At the ML-DFT-r2SCAN level, LiMnP (P4/nmm, #129) shows a centroid of the phonon DOS of 253 cm-1.
At the ML-DFT-r2SCAN level, CaAl2P2 (P63/mmc) shows a centroid of the phonon DOS of 256 cm-1.
At the ML-DFT-r2SCAN level, BeZnGe₂As₄ (I4̄, #82) shows a centroid of the phonon DOS of 219 cm-1.
According to ML-DFT-r2SCAN, Sr₃HfO₅ (P4/nmm, #129) has a centroid of the phonon DOS of 268 cm-1.
According to ML-DFT-r2SCAN, Ca₅Sb₃ (I4/mcm, #140) has a centroid of the phonon DOS of 128 cm-1.
According to ML-DFT-r2SCAN, YAgSeTe (P2₁, #4) has a centroid of the phonon DOS of 108 cm-1.
At the ML-r2SCAN+rVV10 level, Cs6Na4CdP16 (P3m1) shows a centroid of the phonon DOS of 190 cm-1.
According to ML-DFT-r2SCAN, Ta₄Ti₅BAsN (P1, #1) has a centroid of the phonon DOS of 250 cm-1.
According to ML-DFT-r2SCAN, ZnBON (Pca21) has a centroid of the phonon DOS of 561 cm-1.
At the ML-DFT-r2SCAN level, ScOCl (P4/nmm, #129) shows a centroid of the phonon DOS of 298 cm-1.
According to ML-DFT-r2SCAN, Rb₂AgGaF₆ (Fm3̄m, #225) has a centroid of the phonon DOS of 199 cm-1.
At the ML-r2SCAN+rVV10 level, Cs₂LuAuSe₄ (R3̄m, #166) shows a centroid of the phonon DOS of 104 cm-1.
According to ML-r2SCAN+rVV10, Sb2Te3 (P-3m1) has a centroid of the phonon DOS of 89 cm-1.
According to ML-r2SCAN+rVV10, KSnN (P-3) has a centroid of the phonon DOS of 230 cm-1.
According to ML-DFT-r2SCAN, Y₃AlVS₇ (P6₃, #173) has a centroid of the phonon DOS of 225 cm-1.
According to ML-DFT-r2SCAN, La2Ta2O7Br2 (P42/m) has a centroid of the phonon DOS of 298 cm-1.